Approximate values from a learned model for possibly hypothetical materials (not simulated directly).

phosphorus in nickel at 500 K by ML-r2SCAN => segregation free energy at grain boundaries (ΔF$_{seg}$) -1.06 eV
SrNbO$_{3}$ (strontium niobium oxide) [Pm$\bar{3}$m, #221], (111) surface plane by ML-r2SCAN => WF 3.14 eV
Hf$_{0.77}$Si$_{0.15}$Ge$_{0.08}$O$_{2}$ glass by ML-r²SCAN with HSE06's shift (remark: a learned potential made the glass; this method failed a lab check) => estimated E$_{g}$ (Tauc) 5.55 eV
zinc in gold at 700 K by ML-r2SCAN => segregation free energy at grain boundaries (ΔF$_{seg}$) -0.19 eV
Fe$_{2}$Cu$_{2}$Si$_{4}$Mo$_{4}$O$_{23}$ [C2/c, #15], (010) surface plane, from the bulk band edges by ML-HSE06 => IP 6.15 eV
K$_{2}$MgCoF$_{6}$ (potassium magnesium cobalt fluoride) [P4/mmm, #123] by ML-r²SCAN+U and HSE06 => ε(0) 6.8
SrSc$_{2}$Al$_{2}$Ge$_{2}$Te$_{3}$ [R3m, #160] by ML-r2SCAN => estimated electronic band gap 0.00 eV
ScAl$_{7}$In$_{24}$As$_{3}$P$_{29}$ [P$\bar{4}$2$_{1}$m, #113] by ML-r²SCAN+rVV10 => direction-averaged phonon thermal conductivity of the isotopically pure crystal at 300 K from the Boltzmann transport equation with r2SCAN 21.4 W/mK
CdInO(OH)$_{2}$F [Cm, #8] by ML-r²SCAN+rVV10 => CBM effective mass 0.32 mₑ
Y7Mg4Cu4BiPd [P21/m] by ML-PBEsol => bulk resistivity at room temperature 92 μΩ·cm
Hf$_{2}$Pd/ZnTe(110) interface by ML-r²SCAN with HSE06 band edges (remark: this method failed a lab check) => n-type Schottky barrier height 0.87 eV
amorphous Si36La36Ta28 oxide by ML-HSE06 (remark: a learned potential made the glass) => estimated bandgap with tail states 5.32 eV
Mn$_{3}$Se$_{5}$ (manganese selenide) [C2/c, #15], neutral point defect V$_{Se}$, Se-rich by ML-r2SCAN => E$_{f}$ 1.16 eV
LiBaLaTe3 [Cmcm], (011) surface by ML-r2SCAN => IP 5.19 eV
K$_{21}$Ba$_{8}$P$_{14}$Pt$_{12}$ [C2/c, #15], (301) surface plane by ML-r²SCAN+rVV10 => E$_{surf}$ 0.51 J/m2
Ge$_{7}$Si$_{25}$ [P1, #1], point defect V$_{Si}$ by ML-DD-RSH-CAM (remark: further charges may be stable) => (0/−) acceptor level above the valence band 0.61 eV
La$_{2}$PbTaO$_{3}$N$_{3}$ [R3, #146] by ML-r²SCANh => formation energy -2.01 eV/atom
amorphous Ge18Ga21Se31S30 by ML-r²SCAN+D3 (remark: a learned potential made the glass) => form. energy -0.44 eV/atom
a-SiO$_{2}$/a-HfO$_{2}$ heterostructure with a ternary oxide interlayer of 50 cation% Ac and 50 cation% Nb by ML-r2SCAN (remark: a learned potential made the glass; this method failed a lab check; the HfO2 is largely crystalline) => ΔV$_{T}$ -0.388 V
AgMgGe$_{22}$O$_{47}$ [Pm, #6] by ML-HSE06 => estimated electronic band gap 1.70 eV
HgZnGeS$_{4}$ [I$\bar{4}$, #82] by ML-r2SCAN => formation energy -0.51 eV/atom
TaSbO4 [Pc] by ML-r2SCAN => estimated electronic band gap 3.08 eV
silicon zirconium oxynitride glass (Zr/(Si+Zr) = 0.37, N/(N+O) = 0.09) by ML-r²SCAN+rVV10 (remark: a learned potential made the glass) => density (d) 3.44 g/cm^3
Ag$_{2}$Cu$_{2}$SeO$_{6}$ [C2/c, #15] by ML-r2SCAN (remark: without LO-TO splitting) => highest-frequency Γ mode without LO–TO splitting 674 cm^-1
LaPdSiH [P$\bar{6}$m2, #187] by ML-r2SCAN => bulk elastic modulus 100 GPa
a-SiO$_{2}$/a-HfO$_{2}$ heterostructure with a ternary oxide interlayer of 75 cation% Ti and 25 cation% Rb by ML-r2SCAN (remark: a learned potential made the glass; this method failed a lab check; the HfO2 is largely crystalline) => ΔV$_{T}$ -0.692 V
Zr(0001) on TaN-ended TaN(11−21) (ε-TaN structure) by ML-r²SCAN+rVV10 (remark: this method failed a lab check) => ideal work of separation 3.98 J/m2
Li4GaRuO6 [P-1], (02-1) surface by ML-r2SCAN => IP 5.09 eV
SmZrF$_{7}$ (samarium zirconium fluoride) [P2$_{1}$/c, #14] by ML-r2SCAN => formation energy -3.92 eV/atom
MgInGaF6 [P312], (11-22) surface, from the bulk band edges by ML-r2SCAN => IP 6.60 eV
film of Im$\bar{3}$m Mo(110) on F$\bar{4}$3m BAs(111)B by ML-r²SCAN+rVV10 (remark: this method failed a lab check) => ideal work of separation 3.39 J/m2
NbNiGa$_{5}$ intermetallic [P4/mmm, #123] by ML-r2SCAN => elastic shear modulus 45.6 GPa